Surrogate-model predictions for known or invented materials (not calculations):

AsMn$_3$O$_8$ [C2/m, monoclinic]; ML-HSE06; estimated band gap: 1.98 eV